Values estimated by a neural network (not simulated directly).

With ML-r²SCANh, we obtain for Sr2TlTaO6 (P21/c) an electronic dielectric constant of 4.40.
Calculations on Sn2OIF (Ccc2) with ML-DFT-r2SCAN yield a r2SCAN electronic dielectric constant of 5.69.
With ML-DFT-HSE06, we obtain for Rb2Pu2ZrS6 (C2/m) an electronic dielectric constant of 4.82.
Calculations on Sr2Cu3BrClO4 (I4/mmm) with ML-DFT-HSE06 yield an electronic dielectric constant of 4.12.
Calculations on La2PtS4 (P1) with ML-DFT-r2SCAN yield an electronic dielectric constant of 8.8.
With ML-DFT-HSE06, we obtain for NaCaP (P-62m) an electronic dielectric constant of 6.64.
Calculations on ordered Sr0.5Ca1.5CuO3 (Cm) with ML-DFT-HSE06 yield an electronic dielectric constant of 4.20.
Calculations on Ca2V2O7 (Pba2) with ML-DFT-r2SCAN yield a r2SCAN electronic dielectric constant of 3.80.
With ML-DFT-HSE06, we obtain for Ba2ZnWO6 (P1) an electronic dielectric constant of 4.23.
Calculations on Rb4ZrTaAgSe7 (Fddd) with ML-DFT-r2SCAN yield a r2SCAN electronic dielectric constant of 4.55.
Calculations on Ra2LaScO5 (Fmmm) with ML-DFT-r2SCAN yield an electronic dielectric constant of 4.24.
Calculations on Fr2NaY(BH4)6 (Fm-3) with ML-DFT-r2SCAN yield an electronic dielectric constant of 2.57.